Approximate values from a learned model for possibly hypothetical materials:

[ML-r2SCAN with hybrid band edges] a-Sc0.6Si0.4O1.7 gate dielectric on Ge (remark: a learned potential made the glass; this method failed a lab check): conduction-edge offset (barrier for electrons) = 3.31 eV
[ML-r2SCAN with hybrid band edges] amorphous Nb0.9Al0.1O2.4 on monolayer MoS2 (remark: a learned potential made the glass; this method failed a lab check): conduction-edge offset (barrier for electrons) = 0.43 eV
[ML-r2SCAN with hybrid band edges] a-Zr0.6Hf0.4O1.22N0.52 gate dielectric on Si (remark: a learned potential made the glass; this method failed a lab check): conduction-edge offset (barrier for electrons) = 0.70 eV
[ML-r2SCAN with hybrid band edges] a-GaNO4 gate dielectric on 4H-SiC (remark: a learned potential made the glass; this method failed a lab check): conduction-edge offset (barrier for electrons) = 1.06 eV
[ML-r2SCAN with hybrid band edges] a-CaBeO2 gate dielectric on monolayer MoS2 (remark: a learned potential made the glass; this method failed a lab check): conduction-edge offset (barrier for electrons) = 3.66 eV
[ML-r2SCAN with hybrid band edges] a-Nb0.9Mg0.1O1.43N0.61 gate dielectric on monolayer MoTe2 (remark: a learned potential made the glass; this method failed a lab check): conduction-edge offset (barrier for electrons) = -0.32 eV
[ML-r2SCAN with hybrid band edges] a-Pr0.8Si0.2O1.37N0.15 gate dielectric on SiGe3 (remark: a learned potential made the glass; this method failed a lab check; 4f levels left out): conduction-edge offset (barrier for electrons) = 2.34 eV
[ML-r2SCAN with hybrid band edges] a-Hf0.9Sr0.1O1.9 gate dielectric on GaN (remark: a learned potential made the glass; this method failed a lab check): conduction-edge offset (barrier for electrons) = 1.97 eV